{"formula": "Cs3La15Sb6Ir3Au7", "sg": "P312", "case": "(0001) surface", "xc": "ML-RPBE", "adsorption energy of N by RPBE [eV]": 0.3}
{"formula": "ScSi4C4N(010)", "sg": "Pmn21, #31", "xc": "an ML model of the study of adsorption in HSE06+D4 (starting from r2SCAN's structures)", "adsorption energy of O by HSE06+D4 [eV]": 0.4}
{"formula": "Li2KBO3(001)", "sg": "Pmmn, #59", "xc": "an ML model of the study of adsorption in HSE06 (starting from r2SCAN's structures)", "adsorption energy of CO by HSE06 [eV]": -0.2}
{"formula": "Mn6Ge5", "sg": "C2/m", "case": "(023) surface", "xc": "ML-RPBE", "adsorption energy of O by RPBE [eV]": -0.4}
{"formula": "Y5SiS4(001)", "sg": "I4/m, #87", "xc": "ML-RPBE", "adsorption energy of N by RPBE [eV]": -0.4}
{"formula": "Cu8O7(011)", "sg": "Cm, #8", "xc": "ML-r²SCAN", "adsorption energy of O by r2SCAN [eV]": 2.4}
{"formula": "SnCo9(010)", "sg": "C2/m, #12", "xc": "an ML model of the study of adsorption in HSE06+D4 (starting from r2SCAN's structures)", "adsorption energy of Cl by HSE06+D4 [eV]": -1.5}
{"formula": "TaTi7C8(100)", "sg": "Fm-3m, #225", "xc": "ML-r²SCAN", "adsorption energy of CO by r2SCAN [eV]": -1.2}
{"formula": "Y2PtTe2", "sg": "Pn-3m", "case": "(110) surface", "xc": "ML-RPBE", "adsorption energy of O by RPBE [eV]": -1.2}
{"formula": "Ba6In3RhN5", "sg": "Pm", "case": "(101) surface", "xc": "ML-RPBE", "adsorption energy of Cl by RPBE [eV]": -2.3}
{"formula": "PdCs2Se3(111)", "sg": "Fmmm, #69", "xc": "an ML model of the study of adsorption in HSE06 (starting from r2SCAN's structures)", "adsorption energy of H2O by HSE06 [eV]": -0.3}
{"formula": "GaCo3C(110)", "sg": "Pm-3m, #221", "xc": "ML-RPBE", "adsorption energy of COOH by RPBE [eV]": -0.9}
{"formula": "Ba2FeCrO5", "sg": "Pmc21", "case": "(211) surface", "xc": "ML-RPBE", "adsorption energy of N by RPBE [eV]": 0.7}
{"formula": "Al4ZnAg8(201)", "sg": "C2/m, #12", "xc": "an ML model of the study of adsorption in HSE06 (starting from r2SCAN's structures)", "adsorption energy of F by HSE06 [eV]": -1.1}
{"formula": "PbRh2Ho(110)", "sg": "Fm-3m, #225", "xc": "ML-r²SCAN", "adsorption energy of F by r2SCAN [eV]": -1.7}
{"formula": "Ni2GeAs(001)", "sg": "Pmma, #51", "xc": "an ML model of the study of adsorption in HSE06 (starting from r2SCAN's structures)", "adsorption energy of H by HSE06 [eV]": -0.2}